Na₂Pt(OH)₆ (disodium hexahydroxoplatinate) [P-3] by ML-r²SCAN+rVV10 -> effective mass of electrons 1.62 m_e
KNaTiSnO₅ [Pc] by ML-DFT-r2SCAN -> effective mass of electrons 0.89 m_e
Mg2Ga2Al [P4/mbm] by ML-DFT-r2SCAN -> formation enthalpy -0.07 eV atom⁻¹
Cu₂WO₄ [P-1], substitutional iron impurity at the copper site, in the growth that favours it most by ML-r²SCAN with HSE06 band edges (remark: further charges may be stable) -> defect formation energy E^f for a mid-gap Fermi level 1.60 eV
Ce₃N₄(001) surface [Pnma] by ML-r²SCAN+rVV10 -> surface energy γ 1.45 J/m^2
Al₂H₃F₃ [P-4m2] by ML-DFT-r2SCAN (remark: without LO-TO splitting) -> ω_max(Γ) 1789 1/cm
ordered Ga₀.₂₅Al₀.₇₅Sb [P-43m], substitutional magnesium impurity at the gallium site, in the growth that favours it most by ML-r²SCAN+rVV10 with HSE06 band edges (remark: further charges may be stable) -> defect formation energy E^f for a mid-gap Fermi level 0.39 eV
YPdSb [F-43m], (211) surface by ML-DFT-PBEsol -> surface energy γ 1.37 J/m^2
Zr₂₆C₂₇(100) surface [Fm-3m] by ML-DFT (LDA) -> work function Φ 4.31 eV
CaMn2Fe14O24 [Cm] by ML-r²SCAN+U (remark: without LO-TO splitting) -> ω_max(Γ) 692 1/cm
amorphous 47.1SnO₂·35.3SiO₂·17.6Ta₂O₅ by ML-r²SCAN+rVV10 (remark: a learned potential made the glass) -> Young's modulus (Y) 87 GPa
Sr₄Y₂Fe₆O₁₅ [Fmm2] by ML-r²SCAN+U (remark: without LO-TO splitting) -> ω_max(Γ) 694 1/cm